{"formula": "CuPd(110) on K-ended KMgF3(001) (cubic perovskite structure)", "xc": "ML-r2SCAN+rVV10", "remark": "this method failed a lab check", "work of separation [J/m²]": 0.4}
{"formula": "Hf(0001) on TiO2(101) (anatase structure)", "xc": "ML-r2SCAN+rVV10", "remark": "this method failed a lab check", "work of separation [J/m²]": 2.6}
{"formula": "Pb(111) bonded to BaO-terminated cubic perovskite-type BaZrO₃(001)", "xc": "ML-r2SCAN+rVV10", "remark": "this method failed a lab check", "work of separation [J/m²]": 0.5}
{"formula": "Ni(111) on TaN-ended Ta2N(10−11) (ε-Fe2N structure)", "xc": "ML-r2SCAN+rVV10", "remark": "this method failed a lab check", "work of separation [J/m²]": 3.4}
{"formula": "CuZn(110) bonded to bismite-type Bi₂O₃(010)", "xc": "ML-r2SCAN+rVV10", "remark": "this method failed a lab check", "work of separation [J/m²]": 0.6}
{"formula": "CuPd(110) bonded to wolframite-type MgWO₄(010)", "xc": "ML-r2SCAN+rVV10", "remark": "this method failed a lab check", "work of separation [J/m²]": 0.8}
{"formula": "Cu(111) bonded to antifluorite-type Li₂O(110)", "xc": "ML-r2SCAN+rVV10", "remark": "this method failed a lab check", "work of separation [J/m²]": 1.1}
{"formula": "Ag(001) bonded to Fe2P-type Pd₂Si(0001)", "xc": "ML-r2SCAN+rVV10", "remark": "this method failed a lab check", "work of separation [J/m²]": 2.3}
{"formula": "Al₃Sc(111) bonded to antifluorite-type Na₂O(111)", "xc": "ML-r2SCAN+rVV10", "remark": "this method failed a lab check", "work of separation [J/m²]": 0.6}
{"formula": "Li(110) bonded to FeB-type HfSi(111)", "xc": "ML-r2SCAN+rVV10", "remark": "this method failed a lab check", "work of separation [J/m²]": 1.9}
{"formula": "Os(0001) bonded to Al-terminated γ-LiAlO2-type LiAlO₂(101)", "xc": "ML-r2SCAN+rVV10", "remark": "this method failed a lab check", "work of separation [J/m²]": 1.8}
{"formula": "Pt(111) on ScB2(10−11) (aluminium diboride structure)", "xc": "ML-r2SCAN+rVV10", "remark": "this method failed a lab check", "work of separation [J/m²]": 4.4}
{"formula": "Fe(110) on Si3N4(10−10) (β-silicon nitride structure)", "xc": "ML-r2SCAN+rVV10", "remark": "this method failed a lab check", "work of separation [J/m²]": 3.0}
{"formula": "Au(111) bonded to rock salt-type BaO(001)", "xc": "ML-r2SCAN+rVV10", "remark": "this method failed a lab check", "work of separation [J/m²]": 0.8}
{"formula": "Pd(111) bonded to pseudobrookite-type Ta₃N₅(110)", "xc": "ML-r2SCAN+rVV10", "remark": "this method failed a lab check", "work of separation [J/m²]": 2.0}
{"formula": "Ba(110) on Ti-ended Ti5Si3(0001) (Mn5Si3 structure)", "xc": "ML-r2SCAN+rVV10", "remark": "this method failed a lab check", "work of separation [J/m²]": 1.6}
{"formula": "Ir(111) bonded to Mo-terminated tungsten carbide-type MoC(0001)", "xc": "ML-r2SCAN+rVV10", "remark": "this method failed a lab check", "work of separation [J/m²]": 5.9}
{"formula": "Ga(010) bonded to ζ-Fe2N-type Mo₂C(111)", "xc": "ML-r2SCAN+rVV10", "remark": "this method failed a lab check", "work of separation [J/m²]": 2.9}
{"formula": "RuAl(110) bonded to B-terminated aluminium diboride-type YB₂(0001)", "xc": "ML-r2SCAN+rVV10", "remark": "this method failed a lab check", "work of separation [J/m²]": 5.3}
{"formula": "Ga(010) bonded to TaN-terminated ε-Fe2N-type Ta₂N(112̄1)", "xc": "ML-r2SCAN+rVV10", "remark": "this method failed a lab check", "work of separation [J/m²]": 2.8}
{"formula": "Ce(111) bonded to rutile-type SnO₂(101)", "xc": "ML-r2SCAN+rVV10", "remark": "this method failed a lab check", "work of separation [J/m²]": 4.3}
{"formula": "Na(110) bonded to fluorite-type PbF₂(110)", "xc": "ML-r2SCAN+rVV10", "remark": "this method failed a lab check", "work of separation [J/m²]": 0.8}
{"formula": "V(110) bonded to niobium monoxide-type NbO(110)", "xc": "ML-r2SCAN+rVV10", "remark": "this method failed a lab check", "work of separation [J/m²]": 4.2}
{"formula": "Zn(0001) bonded to rutile-type IrO₂(110)", "xc": "ML-r2SCAN+rVV10", "remark": "this method failed a lab check", "work of separation [J/m²]": 2.1}